R-3m Ba3As2O8(0001)/P4_2/mnm MgF2(100)
functional: ML-r²SCAN+rVV10
remark: this method failed a lab check
work of separation: 0.23 J/m²

P63/mmc LaSeF(10-10) on F-43m CdTe(110)
functional: ML-r²SCAN+rVV10
remark: this method failed a lab check
work of separation: 0.34 J/m²

P-43m Cu3VSe4(110) on C2221 Y3TaO7(110)
functional: ML-r²SCAN+rVV10
remark: this method failed a lab check
work of separation: 1.00 J/m²

Fm-3m Cu(111)/R-3m Bi(01-12)
functional: ML-r²SCAN+rVV10
remark: this method failed a lab check
work of separation: 1.54 J/m²

Fm-3m ThO2(111)/P6_3/mmc AuSn(10-11), coincidence cell 2
functional: ML-r²SCAN+rVV10
remark: this method failed a lab check
work of separation: 0.77 J/m²

Fm-3m CaSe(100)/Pm-3m LuMg(100)
functional: ML-r²SCAN+rVV10
remark: this method failed a lab check
work of separation: 1.14 J/m²

C2/c Y2SiO5(20-1) on Pm-3m CsBr(110)
functional: ML-r²SCAN+rVV10
remark: this method failed a lab check
work of separation: 0.60 J/m²

Fm-3m Pt(111)/Fm-3m CaSe(100)
functional: ML-r²SCAN+rVV10
remark: this method failed a lab check
work of separation: 1.48 J/m²

P4_2/mnm IrO2(110)/F-43m ErNiSb(100)
functional: ML-r²SCAN+rVV10
remark: this method failed a lab check
work of separation: 2.96 J/m²

Cmcm CaAg(010) on Pm-3m BaSnO3(110)
functional: ML-r²SCAN+rVV10
remark: this method failed a lab check
work of separation: 2.09 J/m²

Fm-3m PrN(100)/Pnma Sr2Sn(100)
functional: ML-r²SCAN+rVV10
remark: this method failed a lab check
work of separation: 0.79 J/m²

Fm-3m Xe(110)/Fm-3m Li(110), coincidence cell 2
functional: ML-r²SCAN+rVV10
remark: this method failed a lab check
work of separation: 0.13 J/m²

P4/nmm HfSiS(001)/Im-3m K(111)
functional: ML-r²SCAN+rVV10
remark: this method failed a lab check
work of separation: 0.80 J/m²

Fm-3m ZrO2(111) on C2/m AlNbO4(001)
functional: ML-r²SCAN+rVV10
remark: this method failed a lab check
work of separation: 1.71 J/m²

P6_3/mmc V2AlC(0001)/Pm-3m Cu3Au(110)
functional: ML-r²SCAN+rVV10
remark: this method failed a lab check
work of separation: 4.18 J/m²

Pm-3m SrTiO3(100)/I23 Bi12SiO20(100), coincidence cell 2
functional: ML-r²SCAN+rVV10
remark: this method failed a lab check
work of separation: 1.38 J/m²

Fm-3m Al(110) on R-3m Bi2Te2Se(0001)
functional: ML-r²SCAN+rVV10
remark: this method failed a lab check
work of separation: 0.45 J/m²

Pnma Ru2Si(001)/Cmcm InPO4(001), coincidence cell 3
functional: ML-r²SCAN+rVV10
remark: this method failed a lab check
work of separation: 1.87 J/m²

Im-3m Na(100)/R-3m SrCN2(01-12)
functional: ML-r²SCAN+rVV10
remark: this method failed a lab check
work of separation: 0.30 J/m²

P-62m Pd2Si(0001)/P6_3/mmc CuScO2(10-10)
functional: ML-r²SCAN+rVV10
remark: this method failed a lab check
work of separation: 1.29 J/m²

Pm-3m NiAl(110)/F-43m YNiBi(110)
functional: ML-r²SCAN+rVV10
remark: this method failed a lab check
work of separation: 2.25 J/m²

Pm-3m VIr3(110)/P2_1/c MoO2(10-1)
functional: ML-r²SCAN+rVV10
remark: this method failed a lab check
work of separation: 2.97 J/m²

I4/m Ti5Se4(110)/P2_1/c Ba2TiO4(001)
functional: ML-r²SCAN+rVV10
remark: this method failed a lab check
work of separation: 0.83 J/m²

R-3 ZnPdF6(01-12)/I4/mmm Bi2O2Se(112)
functional: ML-r²SCAN+rVV10
remark: this method failed a lab check
work of separation: 0.60 J/m²

C2/m TaAs2(10-1)/I-42m Cu2ZnGeSe4(101)
functional: ML-r²SCAN+rVV10
remark: this method failed a lab check
work of separation: 0.73 J/m²

Cmce P(010)/F-43m InSb(110)
functional: ML-r²SCAN+rVV10
remark: this method failed a lab check
work of separation: 0.26 J/m²

R3m BaTiO3(11-20)/Fm-3m Rb2PtCl6(110)
functional: ML-r²SCAN+rVV10
remark: this method failed a lab check
work of separation: 0.43 J/m²

R-3m KYS2(10-14)/Fm-3m Na2Se(110)
functional: ML-r²SCAN+rVV10
remark: this method failed a lab check
work of separation: 0.51 J/m²

R-3m PtTe(0001) on Fd-3m ZnGa2O4(110), fit 2
functional: ML-r²SCAN+rVV10
remark: this method failed a lab check
work of separation: 0.46 J/m²

I4/mmm NbGa3(001)/Cmm2 V2MoO8(010)
functional: ML-r²SCAN+rVV10
remark: this method failed a lab check
work of separation: 2.26 J/m²

F-43m TiPtGe(100)/P6_3mc MoN(10-10)
functional: ML-r²SCAN+rVV10
remark: this method failed a lab check
work of separation: 3.18 J/m²

F-43m InAs(110)/C2/m CuAl(001)
functional: ML-r²SCAN+rVV10
remark: this method failed a lab check
work of separation: 1.53 J/m²